Neural-network predictions (not calculations):

Ni2NbZr2SbO10 (P4_2nm, tetragonal), at 300 K
functional: ML-r²SCAN+U
median speed (heat carriers): 2.96 km/s

CdBaS2 (Pna2_1, orthorhombic)
functional: ML-r²SCAN+rVV10 and r²SCAN
strongest infrared line's intensity: 227 km/mol

Au3Ru6Pd9Bi12Sn2 (P4/mmm, tetragonal)
functional: ML-r²SCAN+rVV10
permittivity at 633 nm (ε2): 23.2

R-3m Sb2Te3(0001) with a P3_121 GaPO4(0001) overlayer
functional: ML-r²SCAN+rVV10 with HSE06 band edges
conduction offset (film less substrate): 3.36 eV

LaKGeS4 (P2_1/m, monoclinic)
functional: ML-r²SCAN+rVV10
distance to the next valence band: 0.205 eV

CsVO2(SeO3) (P21), (100) surface, from the bulk band edges
functional: ML-HSE06
electron affinity: 2.97 eV

GaSSe (P2_13, cubic)
functional: ML-r²SCAN+rVV10
estimated least direct gap: 1.62 eV

Rh2Cd3K18F30 (Fm-3m, cubic)
functional: ML-r2SCAN
hole density of states mass: 38.7 m_e